Calculated results with some random noise added

| Compound | Space group | System | Method | Remark | Result |
|---|---|---|---|---|---|
| Ge-I | - | Al_Ge-Al_Ge complex | approximate HSE06 | - | defect-pair binding energy for Al_Ge(-1) + Al_Ge(-1) → Al_Ge–Al_Ge(-2) -0.54 eV |
| zinc-blende GaAs | - | complex of Si in place of one As atom and a vacancy on the Ga site | approximate HSE06 | Si_As–v_Ga(0) can rearrange into a lower defect; Si_As–v_Ga can rearrange into a lower defect; v_Ga can rearrange into a lower defect | complex binding energy for total charge 0 0.65 eV |
| hexagonal La2O3 | - | Y_La-V_O complex | approximate HSE06 | - | binding energy of the +1 complex 0.27 eV |
| β-Ga2O3 | - | single S atom replacing O next to a single In atom replacing Ga | approximate HSE06 | - | energy lowering upon pairing, In_Ga(0) + S_O(+2) → In_Ga–S_O(+2) -0.36 eV |
| zinc-blende CdTe | - | substitutional F on the Te sublattice next to a V_Cd vacancy | approximate HSE06 | - | Fermi-level-dependent binding energy at the conduction band's bottom 0.86 eV |
| w-AlN | - | missing aluminum atom next to a vacancy on the nitrogen site | approximate HSE06 | v_Al can rearrange into a lower defect | E_B (neutral) 5.03 eV |
| silicon | - | first-neighbour pair formed by the Al-on-Si substitution and the O interstitial | approximate HSE06 | - | energy released by the reaction Al_Si(-1) + O_i(0) + 2 h⁺ → Al_Si–O_i(+1) 0.53 eV |
| cubic Y2O3 | Ia-3 | Ge replacing an Y atom paired with a vacancy on the O site | approximate HSE06 | - | stabilization energy of the pair in Ge_Y(+1) + v_O(0) → Ge_Y–v_O(+1) 2.7 eV |